Predictions of a model fitted to DFT for possibly hypothetical materials (not calculations).

* Pd₆Gd₂As₃ [P6̄2m, hexagonal]: ML-r²SCAN B_0 130 GPa
* Pt₂₉GaMnMg₇La₁₄Ca₂₁ [C2, monoclinic]: ML-r²SCAN B_0 67 GPa
* Au₃Ca₄Ge [Pmm2, orthorhombic]: ML-r²SCAN B_0 50.5 GPa
* MnZnS₂ [P3m1, trigonal]: ML-r2SCAN+U B_0 69 GPa